{"formula": "Co4Ni15Zn", "sg": "P4/mmm, tetragonal", "xc": "ML-r2SCAN", "highest plasma frequency [eV]": 5.73}
{"formula": "MgAg", "sg": "Cmcm, orthorhombic", "xc": "ML-r2SCAN", "highest plasma frequency [eV]": 8.12}
{"formula": "AlIr5", "sg": "Amm2, orthorhombic", "xc": "ML-r2SCAN", "highest plasma frequency [eV]": 5.64}
{"formula": "Nb2Pd5Au5", "sg": "C2/m, monoclinic", "xc": "ML-r2SCAN", "highest plasma frequency [eV]": 3.04}
{"formula": "Ag2AuZn8", "sg": "C2/m, monoclinic", "xc": "ML-r2SCAN", "highest plasma frequency [eV]": 7.99}
{"formula": "ZrAl5Fe6", "sg": "Cmmm, orthorhombic", "xc": "ML-r2SCAN", "highest plasma frequency [eV]": 2.82}
{"formula": "ZnFe2Sn3Pd5Rh10", "sg": "Cmm2, orthorhombic", "xc": "ML-r2SCAN", "highest plasma frequency [eV]": 3.76}
{"formula": "Y12Ga3Sn9Mo6C4", "sg": "P-1, triclinic", "xc": "ML-r2SCAN", "highest plasma frequency [eV]": 2.17}
{"formula": "GaTiCN", "sg": "R3m, rhombohedral", "xc": "ML-r2SCAN", "highest plasma frequency [eV]": 2.40}
{"formula": "Zr6Au2Sb", "sg": "P-62m, hexagonal", "xc": "ML-r2SCAN", "highest plasma frequency [eV]": 3.72}
{"formula": "Ca8Pt2Zn", "sg": "Cm, monoclinic", "xc": "ML-r2SCAN", "highest plasma frequency [eV]": 2.60}
{"formula": "Li2IrAl2", "sg": "R-3m, rhombohedral", "xc": "ML-r2SCAN", "highest plasma frequency [eV]": 6.54}